crystal	space group	system	method	result
Sn2Bi2Se4S	P-3m1, #164	-	ML-r²SCAN+rVV10	direction-averaged phonon thermal conductivity of the isotopically pure crystal at 300 K from the Boltzmann transport equation with r2SCAN 1.27 W/m·K
MgTiNiPt	F-43m	(111) surface	ML-DFT (LDA)	γ_surf 1.92 J m⁻²
MgY3O(AsO4)3	P21/m, #11	-	ML-DFT-HSE06	estimated band gap E_g 5.56 eV
Mg3C2	Pnma, #62	(100) surface	ML-DFT-r2SCAN	workfunction 3.29 eV